{"compound": "PbMoF6", "space_group": "P-1", "system": "at 300 K", "method": "ML-r2SCAN+U", "isotopically pure lattice thermal conductivity [W m-1 K-1]": 1.14}
{"compound": "BGa5O9", "space_group": "Cmc2_1", "system": "300 K", "method": "ML-r2SCAN meta-GGA", "isotopically pure lattice thermal conductivity [W m-1 K-1]": 4.1}
{"compound": "RuOBr2", "space_group": "R3m", "system": "temperature: 300", "method": "ML-r2SCAN+rVV10", "isotopically pure average lattice thermal conductivity at 300 K (r2SCAN, BTE) [W m-1 K-1]": 26.9}
{"compound": "Sb2Te3", "space_group": "P2_1/m", "system": "300 K", "method": "ML-r2SCAN+rVV10", "isotopically pure lattice thermal conductivity [W m-1 K-1]": 1.21}
{"compound": "GaHSnSr", "space_group": "P3m1", "method": "ML-r2SCAN+rVV10", "isotopically pure average lattice thermal conductivity at 300 K (r2SCAN, BTE) [W m-1 K-1]": 6.9}
{"compound": "Al2CrS4", "space_group": "I-4", "system": "300 K", "method": "ML-r2SCAN meta-GGA", "isotopically pure lattice thermal conductivity [W m-1 K-1]": 6.4}
{"compound": "Cu2GeMgS3Te", "space_group": "P2_1/c", "system": "300 K", "method": "ML-r2SCAN meta-GGA", "isotopically pure lattice thermal conductivity [W m-1 K-1]": 3.4}
{"compound": "Al2MgN4Si", "space_group": "Pmn2_1", "system": "300 K", "method": "ML-r2SCAN meta-GGA", "isotopically pure lattice thermal conductivity [W m-1 K-1]": 105}